Estimated by a model fitted to DFT

{"formula": "Fd-3m TiW(111) [bcc (111)] on P-31m Ta2N(0001)", "xc": "ML-predicted r2SCAN+rVV10", "work of separation [J/m^2]": 5.14}
{"formula": "Cu2HgSiS4(010) [Pmn21] covered by lanthanum fluoride selenide (0001) [P63/mmc]", "xc": "ML-predicted r2SCAN+rVV10", "work of separation [J/m^2]": 0.42}
{"formula": "lanthanum copper oxyselenide (100) [P4/nmm] covered by hafnium tritelluride (001) [P21/m]", "xc": "ML-predicted r2SCAN+rVV10", "remark": "this method failed a lab check: work of separation", "work of separation [J/m^2]": 0.54}
{"formula": "zinc monoantimonide (001) [Pbca] covered by platinum diselenide (0001) [P-3m1]", "xc": "ML-predicted r2SCAN+rVV10", "remark": "this method failed a lab check: work of separation", "work of separation [J/m^2]": 0.32}
{"formula": "barium disilicate (100) [Pnma] covered by tungsten(111) [Im-3m]", "xc": "ML-predicted r2SCAN+rVV10", "remark": "this method failed a lab check: work of separation", "work of separation [J/m^2]": 0.88}
{"formula": "HfIr3(111) [Pm-3m] covered by aluminum(110) [Fm-3m]", "xc": "ML-predicted r2SCAN+rVV10", "work of separation [J/m^2]": 4.4}
{"formula": "yttrium diboride (10-10) [P6/mmm] covered by TmTl(111) [Pm-3m]", "xc": "ML-predicted r2SCAN+rVV10", "work of separation [J/m^2]": 3.25}
{"formula": "Fm-3m Au(111) on Pm-3m SrTl(111)", "xc": "ML-predicted r2SCAN+rVV10", "work of separation [J/m^2]": 1.94}
{"formula": "CuBSe2(101) [I-42d] covered by yttrium orthovanadate (100) [I41/amd]", "xc": "ML-predicted r2SCAN+rVV10", "work of separation [J/m^2]": 0.59}
{"formula": "vanadium nitride (110)–hafnium(0001) interface", "xc": "ML-predicted r2SCAN+rVV10", "remark": "this method has passed no lab check, and failed one on pairs that react", "work of separation [J/m^2]": 4.9}
{"formula": "P63/mmc MoS2(0001) on I41/amd SrCu2O2(100)", "xc": "ML-predicted r2SCAN+rVV10", "work of separation [J/m^2]": 0.69}
{"formula": "R-3m PtCoO2(0001) on Fm-3m Ir(111)", "xc": "ML-predicted r2SCAN+rVV10", "work of separation [J/m^2]": 5.98}
{"formula": "lanthanum ferrite (100) [Pnma] covered by zirconium(0001) [P63/mmc]", "xc": "ML-predicted r2SCAN+rVV10", "remark": "this method failed a lab check: work of separation", "work of separation [J/m^2]": 3.27}
{"formula": "Pnma IrSi(011) on P212121 BaGeO3(001)", "xc": "ML-predicted r2SCAN+rVV10", "remark": "this method failed a lab check: work of separation", "work of separation [J/m^2]": 1.43}
{"formula": "KHoS2(0001) [R-3m] covered by V3B4(110) [Immm]", "xc": "ML-predicted r2SCAN+rVV10", "remark": "this method failed a lab check: work of separation", "work of separation [J/m^2]": 0.42}
{"formula": "CaAgAs(10-10) [P-62m] covered by tin selenide (100) [Pnma]", "xc": "ML-predicted r2SCAN+rVV10", "work of separation [J/m^2]": 0.9}
{"formula": "yttrium fluoride (010) [Pnma] covered by TbHg(110) [Pm-3m]", "xc": "ML-predicted r2SCAN+rVV10", "remark": "this method failed a lab check: work of separation", "work of separation [J/m^2]": 0.69}
{"formula": "bismuth oxybromide (001) [P4/nmm] covered by TiAlN2(001) [P4/mmm] [rock salt (100)]", "xc": "ML-predicted r2SCAN+rVV10", "remark": "this method failed a lab check: work of separation", "work of separation [J/m^2]": 0.83}
{"formula": "I4/mcm Zr2Ni(110) on P42/mnm MgSb2O6(101)", "xc": "ML-predicted r2SCAN+rVV10", "remark": "this method failed a lab check: work of separation", "work of separation [J/m^2]": 4.81}
{"formula": "Fm-3m Rh2P(100) on Pm-3m LaCd(111)", "xc": "ML-predicted r2SCAN+rVV10", "work of separation [J/m^2]": 4.24}
{"formula": "R-3m LaCuO2(01-12) on P21/c Ca3WO6(10-1)", "xc": "ML-predicted r2SCAN+rVV10", "work of separation [J/m^2]": 1.44}
{"formula": "scandium trialuminide (111) [Pm-3m] covered by trivanadium silicide (111) [Pm-3n]", "xc": "ML-predicted r2SCAN+rVV10", "work of separation [J/m^2]": 3.23}
{"formula": "Co2MnGe(100) [Fm-3m] covered by ScRh3(100) [Pm-3m]", "xc": "ML-predicted r2SCAN+rVV10", "work of separation [J/m^2]": 5.64}
{"formula": "tellurium(10-10) [P3121] covered by PrHg(110) [Pm-3m]", "xc": "ML-predicted r2SCAN+rVV10", "remark": "this method failed a lab check: work of separation", "work of separation [J/m^2]": 1.74}